Estimated by a model fitted to DFT

| Compound | Space group | Case | Functional | Result |
|---|---|---|---|---|
| BAs | - | Be atom at an interstitial site carrying total charge 0, zinc-blende | ML-estimated HSE06 | activation energy for migration 0.99 eV |
| SiC | - | Cd(i) carrying total charge +2, 3C | ML-r2SCAN | migration enthalpy 1.93 eV |
| Ga2O3 | - | 0 state of He_i, β-phase | ML-predicted r2SCAN | kinetic barrier to long-range diffusion 0.52 eV |
| GaAs | - | Cd_Ga bound to a nearest-neighbour Ga vacancy [-4], zinc-blende | surrogate r2SCAN | migration barrier 2.05 eV |
| Sc2O3 | Ia-3 | F on O moving with a neighbouring V_O with charge +1, bixbyite | estimated r2SCAN | long-range migration barrier 2.16 eV |
| Si2N2O | Cmc21 | migration of interstitial manganese, orthorhombic, charge +2 | surrogate r2SCAN | migration energy 0.39 eV |
| InP | F-43m | Ru on interstitial sites in charge state +2, zinc-blende | estimated r2SCAN | kinetic barrier to long-range diffusion 1.37 eV |
| SiGe | F-43m | interstitial Pd atoms in the +1 charge state, ordered zinc-blende | estimated r2SCAN | migration enthalpy 0.37 eV |
| HfO2 | Pca21 | vacancy-mediated C_Hf (V_Hf partner) [-4], polar orthorhombic | ML-HSE06 | energy barrier for diffusion (excluding formation) 3.09 eV |
| Si3N4 | P63/m | interstitial Sc atoms in the +3 charge state, β-phase | ML-HSE06 | migration barrier 0.27 eV |
| ZnO | P63mc | Se interstitial, q = -2, wurtzite | ML-HSE06 | migration energy 1.21 eV |
| GaN | P63mc | Ta_i, q = 0, wurtzite | ML-r2SCAN | energy barrier for diffusion (excluding formation) 1.56 eV |
| Y2O3 | Ia-3 | Ni hopping via vacancies, bixbyite, on Y's site, paired with a vacancy of Y, charge -4 | ML-estimated r2SCAN | migration barrier 2.22 eV |
| GeO2 | P42/mnm | Ge-site W with an adjacent Ge vacancy in charge state -2, rutile | surrogate HSE06 | long-range migration barrier 3.53 eV |
| ZnSe | F-43m | As interstitial carrying total charge -1, zinc-blende | ML-estimated r2SCAN | energy barrier for diffusion (excluding formation) 0.78 eV |
| InGaAs2 | P-4m2 | interstitial Co diffusion, ordered zinc-blende, charge +3 | surrogate r2SCAN | diffusion barrier 0.75 eV |
| ZnS | - | Sc atom at an interstitial site, q = +1, zinc-blende | ML-estimated r2SCAN | rate-limiting migration barrier 1.09 eV |
| tetragonal ZrO$_2$ | - | interstitial vanadium diffusion, q=+2 | ML-predicted HSE06 | migration barrier 2.37 eV |
| BN | - | Be_B–V_B pair in the -4 charge state, zinc-blende | ML-estimated HSE06 | migration barrier 2.96 eV |
| WSe2 | P63/mmc | interstitial Hf carrying total charge +2, bulk 2H | estimated r2SCAN | migration enthalpy 1.73 eV |
| CaF2 | Fm-3m | Sc on the Ca site paired with a Ca vacancy, q = -1, fluorite-type | ML-estimated r2SCAN | migration barrier 2.48 eV |
| AlN | P63mc | Ta_Al with a neighbouring V_Al carrying total charge -1, wurtzite | ML-HSE06 | migration energy 3.05 eV |
| Cu2O | Pn-3m | migration of interstitial manganese, cuprite, charge +1 | ML-estimated HSE06 | hopping barrier for long-range diffusion 0.54 eV |
| Si | Fd-3m | migration of interstitial Ge, diamond-cubic, charge -2 | surrogate HSE06 | migration barrier 0.84 eV |
| MgO | - | As interstitial [0], rock-salt | ML-estimated r2SCAN | diffusion barrier 0.63 eV |
| α-Al2O3 | - | 0 state of Mn(i) | ML-predicted r2SCAN | migration barrier 2.34 eV |
| rhombohedral LiTaO<sub>3</sub> | R3c | interstitial vanadium diffusion, rhombohedral, 3+ charge state | ML-DFT-HSE06 | migration barrier 2.13 eV |
| YF3 | - | interstitial Bi atoms with charge +3, orthorhombic | ML-predicted r2SCAN | migration energy 1.62 eV |
| GaSb | - | Ti atom at an interstitial site carrying total charge +2, zinc-blende | ML-predicted HSE06 | activation energy for migration 1.28 eV |
| GaP | - | interstitial S atoms, q = +2, zinc-blende | estimated r2SCAN | migration barrier 1.41 eV |
| YOF | - | mobile interstitial N in the +3 charge state, rhombohedral | estimated r2SCAN | kinetic barrier to long-range diffusion 1.16 eV |
| Y3Al5O12 | - | mobile interstitial Mo in the +2 charge state, garnet | ML-r2SCAN | kinetic barrier to long-range diffusion 1.15 eV |